Learned estimates of DFT results

1. Sr3Cu3V4O16 (space group P21/c, No. 14): ML-DFT-r2SCAN energy of formation -2.43 eV/atom
2. WMoSn4Ba6O18 (space group C2/c, No. 15): ML-r2SCAN+U (remark: without LO-TO splitting) top optical phonon 795 cm-1
3. magnesium nickel niobium oxide (MgNiNb4O12) (space group Cmmm, No. 65), (100)-oriented surface: ML-DFT-r2SCAN ionization energy 7.25 eV
4. ordered Mg0.25Cd0.75Te (space group P-43m, No. 215), Ge dopant on a Te site: an ML model of the study of a defect (r2SCAN+rVV10, against HSE06's band edges) (remark: further charges may be stable) defect's formation energy in mid-gap, under the growth that favours it 2.22 eV
5. iron-tungsten glass (84 at.% Fe and 16 at.% W): ML-DFT-r2SCAN (remark: a learned potential made the glass; the modulus is about 15% above a fully relaxed glass's) Young's modulus 160 GPa
6. yttrium silver silicide (Y3Ag3Si8) (space group Immm, No. 71), pair of Ag_Si and Si_Ag antisite defects, charge: 0: ML-DFT-r2SCAN energy to exchange two nearby atoms 0.50 eV
7. Sc12.2Ti8.9Al8.6Ta6.1O64.2 glass: ML-r2SCAN with HSE06's shift (remark: a learned potential made the glass; this method failed a lab check) predicted Tauc gap 4.43 eV
8. Y27.2Hf15.3O29.3N28.1 glass: ML-DFT-r2SCAN (remark: a learned potential made the glass) static dielectric constant 21.7
9. germanium-tellurium-selenium glass (53 at.% Ge, 5 at.% Te and 42 at.% Se): ML-r2SCAN+rVV10 (remark: a learned potential made the glass) formation energy -0.08 eV/atom
10. Gd4W4SiO20 (space group I41/a): ML-DFT-HSE06 predicted band gap 5.30 eV
11. CdZnTeSe (space group Cc), at 300 K: ML-r2SCAN+rVV10 isotopically pure lattice thermal conductivity 5.0 W/(m K)
12. Al2MoO6 (space group P42/mcm), Al migration by the interstitial mechanism, charge: 2, path: the easiest: ML-r2SCAN on a learned potential's paths migration barrier 1.22 eV
13. indium-antimony-selenium glass (17 at.% In, 30 at.% Sb and 53 at.% Se): ML-r2SCAN+rVV10 (remark: a learned potential made the glass) density 5.50 g/cm³
14. Zr7Ti2InPb4C4 (space group P4/mmm), (111) surface: ML-DFT-r2SCAN surface energy 1.35 J/m2
15. SrCaAl4O8 (space group Imm2), Al on Ca's site: ML-DD-RSH-CAM (remark: further charges may be stable) transition level above valence band (+1/0) 6.59 eV
16. Y3Os intermetallic (space group Pnma, No. 62): ML-revTPSS energy of formation -0.22 eV/atom